Surrogate-model predictions

rhombohedral Zr$_{3}$O (0001)/tetragonal SnO$_{2}$ (101) by estimated r²SCAN+rVV10 (remark: this method failed a lab check: work of separation) => work of separation W$_{sep}$ 6.29 J/m2
hexagonal La (0001)/cubic Ir$_{2}$P (110) by estimated r²SCAN+rVV10 => work of separation W$_{sep}$ 3.75 J/m2